Estimates, from a fitted model

# ML-estimated lattice constant c [Å]; ML-estimated Debye temperature [kelvin]; ML-estimated thermal conductivity [W/m·K]; ML-estimated hardness [GPa]
RbHf2Sb3 (#115) is 9.46 170 7.1 2.87
I4/mmm In0.83Hg0.17 is 8.08 100 52 0.337
Te3Ir (#121) is 7.33 240 7.1 3.84
MnNi10Ge3 (#164) is 6.71 420 10.7 3.67
BaCaSbF (#129) is 11.79 240 1.65 2.61
Zn3B7O13F (#161) is 9.08 650 4.58 10.8
I4/mcm Zr4MnBi2 is 5.59 230 3.26 4.17
Pr0.03Er2.97Mg0.5SiS7 (#173) is 5.91 300 1.05 4.94
SmFeWO6 (#147) is 6.52 400 2.99 7.2
PtPb2 (#123) is 4.676 150 24.2 1.98
Zr6MoTe2 (#189) is 3.947 290 10.4 6.2
SbF5 (#194) is 7.43 220 2.40 1.41
R-3c Rb3Lu(OH)6 is 8.13 250 1.24 1.59
HoZn2Ge2 (#139) is 9.08 300 16.7 3.18
KPtAg3In2 (#140) is 7.79 180 29.5 2.50
P-3c1 Sr4Ta2O9 is 15.64 370 2.35 6.0
I4/mmm ScMn4Ga8 is 5.54 370 12.0 5.6
Y3Co29Ge4B10 (#129) is 6.78 470 7.5 11.7
La2Zn3Cu9As7 (#174) is 4.557 280 5.3 3.83
PbZr0.14Ti0.224Te0.336Pd0.3O3 (#99) is 9.34 290 1.28 4.02
NaAl0.7Co0.3O2 (#166) is 18.85 620 4.37 6.7
Ba4NaGe2.4Sn0.6S10Cl (#173) is 10.82 230 0.67 2.29
Ho2Ni1.78In0.96Al0.04 (#127) is 3.814 260 17.9 4.43
Ca3ErRhO6 (#167) is 11.50 460 2.04 8.5